Estimated by a model fitted to DFT

Compound, Symmetry, System, Method, Binding energy (positive = bound) for EF at midgap [eV]
HfO2, Pca21, B on Hf's site next to interstitial Cu, ML-estimated HSE06, 1.59